Approximate values from a learned model for materials that may not exist (not first-principles results).

U2Rh3Ge (R-3m) was studied in ML-r2SCAN, where its shear modulus equals 61 GPa.

K2AuBi (Cmcm) was studied in ML-r2SCAN, where its electronic permittivity by r2SCAN equals 8.1.